Surrogate-model predictions

Task: estimate the ML-DFT-r2SCAN result for Be_i diffusion in cadmium telluride (+2 charge state).
Answer: migration barrier 0.66 eV